- AlP0.0625Sb0.9375/GaAs0.75Sb0.25 on InP(001): ML-HSE06 + spin-orbit coupling (remark: this method failed a lab check) conduction band step from AlP0.0625Sb0.9375 to GaAs0.75Sb0.25 -0.56 eV
- PtSi(100) on top of ScPO4(110): ML-r2SCAN+rVV10 with HSE06 band edges (remark: this method failed a lab check) Schottky barrier Φn 1.78 eV
- amorphous Al51Ni31Hf15Zr3 oxide: ML-DFT (r2SCAN) (remark: a learned potential made the glass) total dielectric constant (electronic + ionic) 11.9
- Zr2Ga on diamond(001): ML-r2SCAN with HSE06 band edges (remark: this method failed a lab check) Schottky barrier Φn 3.94 eV
- Ca2SnO4(010)/NdS2(100): ML-r2SCAN+rVV10 (remark: this method failed a lab check) interfacial work of separation 1.37 J/m2
- NiPd4SnGe in P4/mmm, no. 123: ML-DFT (r2SCAN) G-modulus 62 GPa
- SrF2(110) on a C3N4(10-10) [P31c] substrate: ML-r2SCAN+rVV10 with HSE06 band edges valence band step from C3N4 to SrF2 -1.94 eV
- CdO(100)/BaSnO3(100), coincidence cell 2: ML-r2SCAN+rVV10 (remark: this method failed a lab check) interfacial work of separation 1.72 J/m2
- amorphous Ge10As11S79: ML-r2SCAN+D3 (remark: a learned potential made the glass) energy of formation -0.07 eV per atom
- picromerite (K2Mg(SO4)2·6H2O): ML-r2SCAN+U mh 24.3 mₑ
- BaNb7O9(001) on top of Na3OCl(110): ML-r2SCAN+rVV10 with HSE06 band edges (remark: this method failed a lab check) Schottky barrier Φn 0.89 eV
- MgHf4N6 in Cmcm, no. 63: ML-PBE0 electronic part of the relative permittivity (εel) 7.53